According to ML-r2SCAN+rVV10, α-Ti3SiC2(0001) on top of α-Pt2Si(101) (remark: this method failed a lab check) has a work of separation W_sep of 4.32 J/m^2.
At the ML-r2SCAN+rVV10 with HSE06 band edges level, Mo(110) in contact with SnO2-terminated BaSnO3(001) shows a barrier height Φ_Bn of -0.57 eV.
According to ML-r2SCAN, the neutral Sb vacancy (VSb) in Ti3CSb2 in Immm, No. 71 (Sb-rich) has a formation energy of 1.71 eV.
At the ML-r2SCAN+rVV10 level, As2Se2S in P21/m, No. 11 shows a hole effective mass of 0.72 m0.
At the ML model of the study of a defect (r2SCAN, against HSE06's band edges) level, interstitial H in Li2Sn2S3 in C2/m (remark: further charges may be stable) shows a defect formation energy (DFE) with E_F at the center of the band gap, under defect-favoring growth conditions of 1.41 eV.
According to ML-r2SCAN+rVV10, AlLaGeOx glass (Al:La:Ge = 39:32:29) (remark: a learned potential made the glass) has a density (d) of 4.69 g/cm^3.
According to ML-HSE06, Li replacing Ca (LiCa) in Ca5Ga6O14 in Cmc21, No. 36 (remark: further charges may be stable) has a charge-state transition level (+1/0) referenced to the VBM of 0.57 eV.
According to ML-r2SCAN, the (120) surface of Ca3P2H5C5O11 in P21/c has an IP of 5.81 eV.